Compound, Symmetry, Theory, Electron effective mass [m_e]
CrTi3Nb2(AsO4)6, P1, ML-r²SCAN+U, 14.6
Nb2SiO7, C2/c, ML-r²SCAN+rVV10, 1.37
K2BaNi2Ge2ClO8, P-1, ML-r²SCAN+U, 14.5
BiCr2OF7, Imm2, ML-r²SCAN, 1.87
S6H4Cl2CuO2, P2_1/c, ML-r²SCAN+rVV10, 23.2
cesium barium indium oxide (CsBaInO3), Cmcm, ML-r²SCAN, 0.39
rubidium silver chloride (Rb2Ag3Cl5), C2/m, ML-r²SCAN+rVV10, 0.43
bismuth tantalum molybdenum oxide (BiTaMo2O10), Pnnm, ML-r²SCAN, 1.21
silver vanadium oxide (AgV3O8), P-3m1, ML-r²SCAN, 1.65
barium hafnium fluoride (BaHfF6), Fm-3m, ML-r²SCAN, 0.61
rubidium chromium hydride (Rb3CrH8), I-42m, ML-r²SCAN, 2.07
cesium vanadium lead fluoride (Cs3V6Pb2F19), R-3m, ML-r²SCAN+U, 2.44